RhZn (1 1 0) surface [P4/mmm]
functional: ML-r2SCAN
workfunction: 4.74 eV

WTaSi (3 1 1) surface [Fmmm]
functional: ML-r2SCAN
workfunction: 4.48 eV

ordered Hf₀.₅Zr₀.₅Ag (2 0 1) surface [P4mm]
functional: ML-r2SCAN
workfunction: 3.88 eV

NbCu₃ (1 1 0) surface [Pm-3m]
functional: ML-r2SCAN
workfunction: 4.40 eV

V3Ni2 [I4/mmm], (105) surface
functional: ML-r2SCAN
workfunction: 4.61 eV

Sc₃Cr₂CoMo₆Ir₂₀ (1 0 1) surface [C2/m]
functional: ML-r2SCAN
workfunction: 4.63 eV

LaIrSi₂ (10-17) surface [R-3m]
functional: ML-r2SCAN
workfunction: 3.67 eV

Ba₂Rh₄Sn₃Bi (1 0 0) surface [P-4m2]
functional: ML-PBEsol
workfunction: 3.60 eV

PuScB₄ (11-20) surface [P6/mmm]
functional: ML-PBEsol
workfunction: 3.53 eV

SrZn11InPd3 [C2/m], (100) surface
functional: ML-PBEsol
workfunction: 3.80 eV

Mn₂CoMo₃Pt₆ (1 0 7) surface [P4/mmm]
functional: ML-PBEsol
workfunction: 5.04 eV

ScBeP (10-13) surface [P6₃/mmc]
functional: ML-r2SCAN
workfunction: 3.57 eV